# Values estimated by a neural network (not calculations)

Task: estimate the ML-r2SCAN meta-GGA result for tetragonal CCuIrY2 in P4/mmm.
Answer: predicted band gap 0.00 eV

Q: What does ML-r2SCAN+U+rVV10 give for orthorhombic Cl12Mn2NbSc in Cmmm?
A: The electron effective mass is 4.1 m_e.

Q: What does ML-r2SCAN+rVV10 give for amorphous Ge74Mg26 oxide (remark: a learned potential made the glass)?
A: The Young's modulus is 73 GPa.

Task: estimate the ML-HSE06 hybrid DFT result for a Ca_Ga center in orthorhombic Ca2GaN3Sn in Cmc21 (remark: further charges may be stable).
Answer: transition level above valence band (+1/0) 0.13 eV

Task: estimate the ML-r2SCAN meta-GGA result for monoclinic Ac6BaKO15ScW in C2/c.
Answer: bulk modulus 103 GPa

Task: estimate the ML-r2SCAN meta-GGA result for the tetragonal IrO6Pb2(110) surface in P42/mnm.
Answer: work function 6.22 eV

Q: What does ML-r2SCAN meta-GGA give for the (001) surface of Ga3V8Mo4S24 in P1?
A: The surface energy is 0.39 J/m2.

Task: estimate the ML-r2SCAN meta-GGA result for tetragonal La6O2Pb3 in I4/mmm.
Answer: resistivity at 300 K 86 μΩ cm